Values estimated by a neural network:

ML-r2SCAN run on SiO2/HfO2 (amorphous, oxide dipole layer with Mg/Rb = 50/50) (remark: a learned potential made the glass; this method failed a lab check; the HfO2 is largely crystalline) finished: threshold voltage shift = -1.282 V
ML-r2SCAN run on SiO2/HfO2 (amorphous, oxide dipole layer with Bi/Sc = 50/50) (remark: a learned potential made the glass; this method failed a lab check; the HfO2 is largely crystalline) finished: threshold voltage shift = -0.457 V